Approximate values: calculated results with some random noise added.

Applied to Tl (0001)/Sn-terminated SrSnO3 (010), approximate r²SCAN+rVV10 with HSE06 band edges gives the electron barrier as about 0.34 eV.
Approximate HSE06 migration barrier (within the (0 0 1) plane) for F migration by the vacancy mechanism in La2O3 (P-3m1, hexagonal, on O's site, paired with a vacancy of O, charge +1) (remark: At the highest saddle the closed shell isn't the lowest electronic state; In r2SCAN a state with 2 unpaired electrons is lower at the lowest form or the saddle, and no path was calculated in it): 2.5 eV.
Our approximate HSE06 estimate of the binding energy (positive if they attract) (Fermi level at the host's own trapped hole's level) for N on O's site next to N on O's site in monoclinic HfO2 (P21/c) (remark: N_O–N_O(+6) may not be converged; the host may rearrange around N_O(+6); N_O(+6) may not be converged) is -1.97 eV.
At the approximate r2SCAN level, the unrelaxed work of separation for MgNb on amorphous SiO2 (remark: a learned potential made the glass) is 1.64 J/m².
The short answer is that the approximate r2SCAN migration barrier (within the (0 0 1) plane) for Mo_i diffusion in rhombohedral lithium tantalate (6+ charge state) (remark: In r2SCAN the search met a form with two or more host atoms on other elements' sites, 2.7 eV under the path's top; The lowest form's or the saddle's largest moves, in the smaller cell and then in HSE06, add up to over 0.8 Å, so HSE06's value is less sure) is about 4.6 eV.
